Calculated results with some random noise added

Task: estimate the approximate DFT-HSE06 result for V_{O}–V_{Hf} in HfO2 (Pca21) (remark: the host may rearrange around v_Hf–v_O(+2); a lower state of v_Hf–v_O(+2) may be missing; the host may rearrange around v_Hf–v_O(+1)).
Answer: charge-state transition level (2+/+) referenced to the VBM 1.44 eV

Q: What does approximate DFT-HSE06 give for B on Si's site next to interstitial H in HfSiO4 (I41/amd)?
A: The charge-state transition level (+/0) referenced to the VBM is 0.58 eV.

Q: What does approximate DFT-HSE06 give for Ti_{Ga}–Hf_{Ga} in beta-Ga2O3 (C2/m)?
A: The charge-state transition level (2+/+) referenced to the VBM is 3.17 eV.

Task: estimate the approximate DFT-HSE06 result for V_{Sc}–Al_{Sc} in bixbyite Sc2O3 (remark: the host may rearrange around Al_Sc–v_Sc(+2); the host may rearrange around Al_Sc–v_Sc(+1)).
Answer: charge-state transition level (2+/+) referenced to the VBM 1.59 eV